Estimates from a network trained on simulations for materials that may not exist

[ML-DFT (r2SCAN)] H-terminated diamond (100) contacted by Ni2In3: interface energy per unit area = 1.09 J/m2
[ML-DFT (r2SCAN)] Eu on 6H-SiC(000-1): interface energy per unit area = 1.04 J/m2
[ML-DFT (r2SCAN)] diamond (111) contacted by ZrAg: interface energy per unit area = 2.34 J/m2
[ML-DFT (r2SCAN)] InAlAs2 (001) contacted by VZn3: interface energy per unit area = 0.81 J/m2
[ML-DFT (r2SCAN)] InGaP2 (110) contacted by V3Si: interface energy per unit area = 0.52 J/m2
[ML-DFT (r2SCAN)] TaNi2 on GaP(110): interface energy per unit area = 0.87 J/m2
[ML-DFT (r2SCAN)] InGaAs2 (001) contacted by Mn3Si: interface energy per unit area = 1.89 J/m2
[ML-DFT (r2SCAN)] In2AsP (110) contacted by Mg2Y: interface energy per unit area = -1.49 J/m2
[ML-DFT (r2SCAN)] AlP (110) contacted by Lu: interface energy per unit area = -1.69 J/m2
[ML-DFT (r2SCAN)] Si (100) contacted by AuGa2, with interfacial Pt: interface energy per unit area = 0.39 J/m2
[ML-DFT (r2SCAN)] AuZn on In2AsP(001): interface energy per unit area = 0.59 J/m2
[ML-DFT (r2SCAN)] Si (100) contacted by Ni3Sb, with interfacial Ca: interface energy per unit area = -0.39 J/m2
[ML-DFT (r2SCAN)] CoSn2 on InP(110): interface energy per unit area = 0.67 J/m2
[ML-DFT (r2SCAN)] diamond (111) contacted by AuPb3: interface energy per unit area = 3.93 J/m2
[ML-DFT (r2SCAN)] GaAs (100) contacted by Ba: interface energy per unit area = -2.39 J/m2
[ML-DFT (r2SCAN)] AlP (001) contacted by FeB4: interface energy per unit area = 1.81 J/m2